Output of a DFT surrogate for known or invented materials (not calculations).

Within ML-r²SCAN, against HSE06's band edges, the point defect Hf_V in CuVO3 [No. 148] is found to have a distance of the deepest charge transition level from the closer band edge of 0.185 eV.
Cu4Bi6SeO [No. 6] was studied in ML-r²SCAN+rVV10, where its interband part of Im ε(ω) at a photon energy of 3 eV equals 14.8.
Within ML-r²SCAN+rVV10, palladium sulfide (PdS) [No. 129] is found to have a hydrostatic bulk modulus of 103 GPa.
Within ML-r²SCAN+U, GaAu3Fe4O12 [Im-3] (at 300 K) is found to have a κ-weighted median phonon speed of 2.84 km s⁻¹.